All values below are estimates from a machine-learned model of what the named method would give, not calculations or measurements. Some random noise has been added.

The ML-predicted HSE06 number for the binding energy E_b (neutral defects, isolated defects minus complex) of the palladium-scandium pair (Pd_i–Sc_i) in zinc-blende Si0.5Ge0.5 (modeled as an ordered alloy) is 1.1 eV.
The pairing energy (energy cost of separating the pair) for neutral defects obtained with ML-predicted HSE06 for a nearest-neighbor Li_Si–Li_Si pair in Si-I is about 2.36 eV.
Evaluating the binding energy (positive if they attract) (between neutral defects) for Sb on Ca's site next to interstitial Zn in CaF2 (Fm-3m) with ML-predicted HSE06 gives 0.8 eV.
ML-predicted HSE06 | a Pd–Fe defect pair (Pd_i–Fe_Be) in wurtzite BeO (P63mc, no. 186) | pair binding energy (isolated defects minus complex) for neutral pair from neutral constituents | 3.4 eV
ML-predicted HSE06 stepwise interstitial binding energy for one Co atom in an interstitial position attached to a complex of one vacancy and one Bi on adjoining lattice sites in silicon (remark: all defects neutral): 3.0 eV.
Estimated attachment energy (one extra neutral interstitial joining a neutral cluster, positive if bound) for the defect in Ge made by adding the Zr interstitial to a vacancy with one Se on neighbouring lattice sites (ML-predicted HSE06): 2.67 eV.
The value we adopt for the ML-predicted r²SCAN segregation energy (minimum dopant energy over interface sites minus its energy within the semiconductor) of S occupying one Si site placed at the Ag-on-Si (110) interface (remark: an idealized interface) is -2.1 eV.
Modelling Ru at an interstitial site attached to a cluster of four Se substituted next to a vacancy in diamond-cubic Ge (Fd-3m) (remark: all defects neutral) with ML-predicted HSE06, one finds that the interstitial trapping energy is 1.4 eV.
Next is the Co (0001)/CeO2 (111) stack with Cr at 2/3 monolayer coverage between the layers (remark: not checked against measurements), where ML-predicted r²SCAN puts the interfacial work of separation (both surfaces relaxed, impurity retained by the one that binds it more strongly) at 3.0 J m⁻².
Within the ML-predicted HSE06 approximation, the binding energy (positive if they attract) (between neutral defects) for a complex of a Se substitutional on N and a Ti substitutional on Si (SeN–TiSi) in beta-Si3N4 takes the value 1.38 eV.
ML-predicted r²SCAN puts the separation energy per unit area (after relaxation, impurity kept on the side that minimizes the energy) for the Ga (010)/WSi2 (101) interface after the addition of 13.6 Cl atoms per square nanometre (remark: not checked against measurements) at 1.2 J m⁻².
Entry for one vanadium atom in an interstitial position at the interface of TiOs (relaxed from COD 1537945) on Si (111) (remark: an idealized interface): ML-predicted r²SCAN energy of segregation (dopant at the optimal interface site minus dopant in the semiconductor) = -1.81 eV.
